At the ML-DFT-HSE06 level, Sr3PN (001) (space group Pnma) (from the bulk band edges) shows an ionization potential (IP) of 2.10 eV.
At the ML-DFT-HSE06 level, PdS2O7 (100) (space group P2_1/c) (from the bulk band edges) shows an ionization potential (IP) of 9.06 eV.
According to ML-DFT-HSE06, the (021) surface of Ba2LuZrHO5 (space group Cm) (from the bulk band edges) has an ionization potential (IP) of 5.26 eV.
At the ML-DFT-r2SCAN level, ZnTa2O6 (110) (space group C2/m) (from the bulk band edges) shows an ionization potential (IP) of 7.96 eV.
According to ML-DFT-r2SCAN, Ba6Li6Be3O13 (100) (space group I4_1md) (from the bulk band edges) has an ionization potential (IP) of 3.55 eV.
According to ML-DFT-r2SCAN, ordered In0.75Sc0.25N (010) (space group P2/c) (from the bulk band edges) has an ionization potential (IP) of 4.66 eV.
At the ML-r2SCAN+rVV10 level, Si2S3 (21-31) (space group R-3) (from the bulk band edges) shows an ionization potential (IP) of 6.31 eV.
At the ML-DFT-r2SCAN level, Al2Ti4O11 (010) (space group C2/m) (from the bulk band edges) shows an ionization potential (IP) of 7.24 eV.
According to ML-DFT-HSE06, LiAgSiS3 (310) (space group C222_1) (from the bulk band edges) has an ionization potential (IP) of 6.76 eV.
At the ML-DFT-r2SCAN level, Ba2WO5 (20-1) (space group C2) (from the bulk band edges) shows an ionization potential (IP) of 4.75 eV.
According to ML-r2SCAN+rVV10, the (310) surface of RbNa3Ga4Se6 (space group C2/m) (from the bulk band edges) has an ionization potential (IP) of 4.48 eV.
According to ML-DFT-HSE06, CaSnIrO6 (0001) (space group P-31c) (from the bulk band edges) has an ionization potential (IP) of 6.50 eV.
According to ML-DFT-r2SCAN, ScAlTeO6 (0001) (space group P-31c) (from the bulk band edges) has an ionization potential (IP) of 8.91 eV.
According to ML-DFT-HSE06, the (001) surface of Cd4TeSeS2 (space group I-4) (from the bulk band edges) has an ionization potential (IP) of 5.93 eV.
At the ML-DFT-HSE06 level, K3Ca2TaO6 (310) (space group C2/m) (from the bulk band edges) shows an ionization potential (IP) of 4.88 eV.
According to ML-r2SCAN+rVV10, Rb2TeS2 (010) (space group Cmc2_1) (from the bulk band edges) has an ionization potential (IP) of 3.75 eV.
According to ML-r2SCAN+rVV10, BaSn2F10 (20-1) (space group C2/c) (from the bulk band edges) has an ionization potential (IP) of 10.42 eV.
At the ML-DFT-HSE06 level, the (0001) surface of Ag2SnAs2S6 (space group P-3) (from the bulk band edges) shows an ionization potential (IP) of 5.90 eV.
According to ML-DFT-HSE06, CaAuAlO4 (100) (space group P2_1/c) (from the bulk band edges) has an ionization potential (IP) of 6.21 eV.
According to ML-DFT-HSE06, AlSF (10-10) (space group P3m1) (from the bulk band edges) has an ionization potential (IP) of 8.25 eV.
At the ML-DFT-r2SCAN level, GdAlO3 (10-14) (space group R-3c) (from the bulk band edges) shows an ionization potential (IP) of 7.18 eV.
At the ML-DFT-HSE06 level, Nb4Al4IrPt3O24 (010) (space group Pna2_1) (from the bulk band edges) shows an ionization potential (IP) of 7.88 eV.
According to ML-r2SCAN+U, NaFe2F6 (100) (space group P4_2nm) (from the bulk band edges) has an ionization potential (IP) of 6.25 eV.
According to ML-DFT-r2SCAN, Sr2MgTeO6 (001) (space group C2/m) (from the bulk band edges) has an ionization potential (IP) of 4.48 eV.
According to ML-DFT-HSE06, Cu2P2O7 (001) (space group C2/m) (from the bulk band edges) has an ionization potential (IP) of 8.67 eV.
According to ML-r2SCAN+rVV10, LaInS2 (11-20) (space group R3m) (from the bulk band edges) has an ionization potential (IP) of 4.19 eV.
At the ML-DFT-HSE06 level, C16H12N2O5Pb (010) (space group C2/c) (from the bulk band edges) shows an ionization potential (IP) of 6.11 eV.
At the ML-DFT-HSE06 level, AgGa2AsSe2 (001) (space group I-4m2) (from the bulk band edges) shows an ionization potential (IP) of 5.06 eV.
According to ML-DFT-r2SCAN, Mg4P6ON12 (100) (space group I-43m) (from the bulk band edges) has an ionization potential (IP) of 6.40 eV.
At the ML-DFT-HSE06 level, SrZnTe2 (010) (space group Pm) (from the bulk band edges) shows an ionization potential (IP) of 4.84 eV.
According to ML-DFT-HSE06, the (111) surface of CaMgGe2O6 (space group C2/c) (from the bulk band edges) has an ionization potential (IP) of 7.94 eV.
According to ML-DFT-r2SCAN, Eu2MgHfO6 (111) (space group P2_1/c) (from the bulk band edges) has an ionization potential (IP) of 5.85 eV.